Estimates, from a fitted model

Columns: ML-estimated band gap [electron volts]; ML-estimated modulus of rigidity [GPa]; ML-estimated Young's modulus E [GPa]
B2Te3 = 1.6 15.1 37.6
Na2Cu0.9Ag0.1SbS3 = 1.8 13.0 33.4
Na0.7Ag0.3ScO2 = 4.4 55 142
Ce0.05Ca0.95MnO3 (#62) = 1.5 101 241
MoS1.85Te0.15 = 1.6 40.1 97
Nd3Ge0.8Si0.2S6Cl = 2.7 28.2 73
SnEuBaRb2S5 = 2.2 15.6 39.1
Cd2SnI2Se2 = 1.9 12.6 32.5
Hg7.5As3.97P0.03Cl6 = 1.8 11.4 30.6
Ga2NdLiRb2O6 = 4.7 37.0 95
Cs3Bi1.07Sb0.93Br9 = 2.4 7.3 18.5
PbKO3 = 2.2 27.8 70
RbTm2Cu3S5 (Cmcm) = 2.2 32.5 83
Ag3AsO3 = 2.5 12.6 33.5
Sr2Fe0.69Ni0.31SeO6 = 2.5 50.0 129
Pb0.66Cu0.34S (Fm-3m) = 0.71 19.8 49.9
Ta0.4Nb0.6O2F = 3.4 43.0 103
Cs0.2Rb0.8Tl0.84F3 = 3.5 13.1 34.9
P0.96Sb0.04 = 0.57 21.3 51
ErSr2SbO6 = 4.1 77 192
Nb0.8V0.2O2 = 0.41 83 218
MnBaSF = 2.0 29.4 74
ZrSm2S5 = 1.7 43.2 107
Mo0.26W0.74Se0.44S1.56 = 1.9 40.9 99